Estimated by a model fitted to DFT

Calculations on Al on Hf's site next to interstitial vanadium (V, which isn't a vacancy) in monoclinic HfO2 [P21/c] with surrogate HSE06 yield a binding energy of the complex for Al_Hf[-] + vanadium_i[+] → (Al_Hf–vanadium_i)[0] (positive = bound) of 1.07 eV.

Calculations on the (O_i–P_N) defect complex in aluminum nitride with ML-estimated HSE06 (remark: shallow levels aren't counted) yield a charge-state transition level (2+/3+) under the CBM of 5.08 eV.